Machine-learning estimates for materials that may not exist (not calculations).

CuAg2Au9 [P4/mmm]
functional: ML-r²SCAN
bulk elastic modulus: 145 GPa

Si8BC6N [#111]
functional: ML-r2SCANh
remark: without LO-TO splitting
ω_max(Γ): 963 cm^-1

YF3 (yttrium fluoride) [#221], (100) facet, from the bulk band edges
functional: ML-r²SCAN
ionization potential: 10.47 eV

Ge3MoN4 [#160]
functional: ML-PBEsol
bulk elastic modulus: 90 GPa